Cs4 Ge1 S6 Sn1 in Cm, monoclinic | ML-r2SCAN+rVV10, without spin-orbit coupling, over all directions | electron effective mass m*: 1.36 m_0
Ni3Pd2Pt in P4/mmm | ML-r²SCAN | modulus of rigidity: 82 GPa
Ni2Ge5Sb in I4/mmm | ML-r²SCAN | enthalpy of formation: 0.07 eV atom⁻¹
Ba1 Ge1 In1 in P63/mmc, hexagonal, (20-21) face | an ML model of the study of adsorption in HSE06 (starting from r2SCAN's structures) | adsorption energy E_ads of OH calculated with the HSE06 hybrid functional: -1.12 eV
Ag1 As1 H4 Mo1 O4 in I-4, tetragonal | ML-HSE | high-frequency relative permittivity: 3.33
MoGaAl4 in C2221 | ML-r²SCAN | incompressibility: 130 GPa
amorphous Hf69Sc27Zr4 oxide | ML-r2SCAN+rVV10 (remark: a learned potential made the glass) | mass per unit volume: 8.03 g cm⁻³
In1 O8 Se2 V1 in P21/c, monoclinic, (010) face, from the bulk band edges | ML-HSE | ionization energy: 8.07 eV
Al1 Au1 O4 Si1 in R3c, rhombohedral | ML-r²SCAN | ε_s: 4.51
(TeO2)0.7(PbO)0.3 glass | ML-r2SCAN+rVV10 (remark: a learned potential made the glass) | mass per unit volume: 6.40 g cm⁻³
Ag1 Bi3 O10 P2 in P1, triclinic, hydrogen in an interstitial position | ML-r2SCAN with HSE06 band edges (remark: further charges may be stable) | trap level E_t − E_v (0/−): 2.88 eV
TiPtIn in Pnma, (001) surface | ML-r²SCAN | WF: 4.17 eV